Estimated by a model fitted to DFT

When TmIn3(100) grown on Ti2N(111) is calculated with estimated r²SCAN+rVV10, the work of separation is 2.89 J/m².
We ran estimated r²SCAN+rVV10 on Os(10-10) grown on CoAsS(010) (remark: this method failed a lab check: work of separation) and found that its work of separation is 2.63 J/m².
When NbRu(101) grown on LuN(100) is calculated with estimated r²SCAN+rVV10 (remark: this method failed a lab check: work of separation), the work of separation is 2.31 J/m².
When Pm-3m VTc(110) on Pnma LaInO3(001) is calculated with estimated r²SCAN+rVV10 (remark: this method failed a lab check: work of separation), the work of separation is 2.98 J/m².
When cubic GaN(111)A grown on MgCl2(0001) is calculated with estimated r²SCAN+rVV10, the work of separation is 0.27 J/m².
When Mo(110) grown on TmAu(100) is calculated with estimated r²SCAN+rVV10, the work of separation is 3.38 J/m².
We ran estimated r²SCAN+rVV10 on MgMoN2(0001) grown on NaBiO3(0001) and found that its work of separation is 3.98 J/m².
We ran estimated r²SCAN+rVV10 on Fm-3m NdS(100) on P63/mmc Co(10-10) and found that its work of separation is 2.06 J/m².
We ran estimated r²SCAN+rVV10 on FeNi3(111) grown on CaMg2As2(0001) (remark: this method failed a lab check: work of separation) and found that its work of separation is 1.57 J/m².
We ran estimated r²SCAN+rVV10 on RuAl(111) grown on Zr(0001) and found that its work of separation is 5.4 J/m².
We ran estimated r²SCAN+rVV10 on I41/amd HfSiO4(101) on P21/m HfSe3(001) and found that its work of separation is 0.45 J/m².
We ran estimated r²SCAN+rVV10 on YZn(111) grown on VN(100) and found that its work of separation is 2.05 J/m².